These calculated values have been blurred a little, so none is exact

quartz (silicon(IV) oxide) (space group P3_221), substitutional carbon impurity at the silicon site (CSi)
functional: approximate DFT-HSE06
E(+/0) - E_VBM: 1.2 eV

zinc-blende ZnS, vacancy-hydrogen pair (V_S–H_i)
functional: approximate DFT-HSE06
E(+/−) - E_VBM: 2.88 eV

hafnium(IV) oxide (space group Pca2_1), fluorine-titanium pair (FO–TiHf)
functional: approximate DFT-HSE06
binding energy E_b for F_O^+ + Ti_Hf^2- -> (F_O-Ti_Hf)^- (positive if bound): 1.13 eV

A-type lanthanum sesquioxide, silicon-hydrogen pair (Si_La–H_i)
functional: approximate DFT-HSE06
E(0/2−) - E_VBM: 4.53 eV

β-gallium sesquioxide, calcium-silicon pair (CaGa–SiGa)
functional: approximate DFT-HSE06
binding energy E_b for neutral defects (positive if bound): 4.23 eV

h-BN (space group P63/mmc), Mg on B's site next to a vacancy of N
functional: approximate DFT-HSE06
binding energy E_b for Mg_B^- + V_N^+ -> (Mg_B-V_N)^0 (positive if bound): 4.73 eV

diamond cubic Si (space group Fd-3m), N on Si's site next to interstitial F
functional: approximate DFT-HSE06
binding energy E_b for neutral defects (positive if bound): 2.45 eV

wurtzite GaN (space group P63mc), interstitial H next to interstitial H
functional: approximate DFT-HSE06
binding energy E_b for neutral defects (positive if bound): 2.43 eV